# Values estimated by a neural network for possibly hypothetical materials

crystal, symmetry, functional, energy of formation [eV/atom]
Sc4GeCBi, Cmcm, ML-r2SCAN meta-GGA, -0.83